Q: What does ML-r2SCAN+rVV10 with HSE06 band edges give for monolayer h-BN on NbS2 (remark: this method failed a lab check)?
A: The φBn is 3.93 eV.

Q: What does ML-r2SCAN+rVV10 with HSE06 band edges give for monolayer SnSe on Mo(111) (remark: this method failed a lab check)?
A: The φBn is 0.62 eV.

Task: estimate the ML-r2SCAN+rVV10 with HSE06 band edges result for a NbC(100) contact to GaS monolayer (remark: this method failed a lab check).
Answer: φBn 0.29 eV

Task: estimate the ML-r2SCAN+rVV10 with HSE06 band edges result for a NbN(100) contact to PdSe2 monolayer (remark: this method failed a lab check).
Answer: φBn 0.85 eV

Q: What does ML-r2SCAN+rVV10 with HSE06 band edges give for a TaC(100) contact to GeSe monolayer (remark: this method failed a lab check)?
A: The φBn is 0.44 eV.

Q: What does ML-r2SCAN+rVV10 with HSE06 band edges give for a Ga(010) contact to GaSe monolayer (remark: this method failed a lab check)?
A: The φBn is 1.03 eV.

Q: What does ML-r2SCAN+rVV10 with HSE06 band edges give for monolayer InSe on NiSi2(110) (remark: this method failed a lab check)?
A: The φBn is 0.52 eV.

Task: estimate the ML-r2SCAN+rVV10 with HSE06 band edges result for an Au(100) contact to SnO monolayer (remark: this method failed a lab check).
Answer: φBn 1.57 eV

Q: What does ML-r2SCAN+rVV10 with HSE06 band edges give for monolayer GaTe on TaN(110) (remark: this method failed a lab check)?
A: The φBn is 0.66 eV.

Task: estimate the ML-r2SCAN+rVV10 with HSE06 band edges result for a CoSi2(110) contact to antimonene monolayer (remark: this method failed a lab check).
Answer: φBn 0.84 eV

Task: estimate the ML-r2SCAN+rVV10 with HSE06 band edges result for an Y(0001) contact to SnS monolayer (remark: this method failed a lab check).
Answer: φBn 0.91 eV

Task: estimate the ML-r2SCAN+rVV10 with HSE06 band edges result for a ZrSiTe contact to ZrS3 monolayer (remark: this method failed a lab check).
Answer: φBn 0.29 eV

Task: estimate the ML-r2SCAN+rVV10 with HSE06 band edges result for an In(001) contact to BiOBr monolayer (remark: this method failed a lab check).
Answer: φBn -0.38 eV

Task: estimate the ML-r2SCAN+rVV10 with HSE06 band edges result for a W(110) contact to PtTe2 monolayer (remark: this method failed a lab check).
Answer: φBn 1.06 eV

Q: What does ML-r2SCAN+rVV10 with HSE06 band edges give for a Rh(100) contact to BiOI monolayer (remark: this method failed a lab check)?
A: The φBn is -0.39 eV.

Q: What does ML-r2SCAN+rVV10 with HSE06 band edges give for an Al(111) contact to BiOCl monolayer (remark: this method failed a lab check)?
A: The φBn is -0.27 eV.

Task: estimate the ML-r2SCAN+rVV10 with HSE06 band edges result for a TiS2 contact to BiOCl monolayer (remark: this method failed a lab check).
Answer: φBn 1.27 eV

Task: estimate the ML-r2SCAN+rVV10 with HSE06 band edges result for an Al(100) contact to SnSe monolayer (remark: this method failed a lab check).
Answer: φBn 0.70 eV

Task: estimate the ML-r2SCAN+rVV10 with HSE06 band edges result for an Ag(110) contact to α-In2Se3 monolayer (tetrahedral In down) (remark: this method failed a lab check).
Answer: φBn 0.11 eV

Task: estimate the ML-r2SCAN+rVV10 with HSE06 band edges result for a Pt(110) contact to SnSe2 monolayer (remark: this method failed a lab check).
Answer: φBn 0.12 eV

Task: estimate the ML-r2SCAN+rVV10 with HSE06 band edges result for a WSi2(110) contact to MoSi2N4 monolayer (remark: this method failed a lab check).
Answer: φBn 0.38 eV

Task: estimate the ML-r2SCAN+rVV10 with HSE06 band edges result for a Mo(110) contact to PbI2 monolayer (remark: this method failed a lab check).
Answer: φBn 1.05 eV

Q: What does ML-r2SCAN+rVV10 with HSE06 band edges give for monolayer MoSSe (S side down) on Tl(10-10) (remark: this method failed a lab check)?
A: The φBn is 0.18 eV.

Q: What does ML-r2SCAN+rVV10 with HSE06 band edges give for a Ti3C2Cl2 contact to SnSe2 monolayer (remark: this method failed a lab check)?
A: The φBn is 0.19 eV.

Task: estimate the ML-r2SCAN+rVV10 with HSE06 band edges result for a NbC(100) contact to SnS2 monolayer (remark: this method failed a lab check).
Answer: φBn 0.14 eV

Task: estimate the ML-r2SCAN+rVV10 with HSE06 band edges result for an AuAl2(111) contact to SnO monolayer (remark: this method failed a lab check).
Answer: φBn 1.62 eV

Q: What does ML-r2SCAN+rVV10 with HSE06 band edges give for monolayer GaS on Fe(110) (remark: this method failed a lab check)?
A: The φBn is 0.74 eV.

Task: estimate the ML-r2SCAN+rVV10 with HSE06 band edges result for monolayer Bi2Se3 on HfSiS (remark: this method failed a lab check).
Answer: φBn -0.56 eV

Task: estimate the ML-r2SCAN+rVV10 with HSE06 band edges result for a Ni(111) contact to MoTe2 monolayer (remark: this method failed a lab check).
Answer: φBn 0.71 eV

Task: estimate the ML-r2SCAN+rVV10 with HSE06 band edges result for a Pb(111) contact to MoSSe monolayer (Se side down) (remark: this method failed a lab check).
Answer: φBn 0.60 eV

Q: What does ML-r2SCAN+rVV10 with HSE06 band edges give for a Cd(0001) contact to MoSe2 monolayer (remark: this method failed a lab check)?
A: The φBn is 0.38 eV.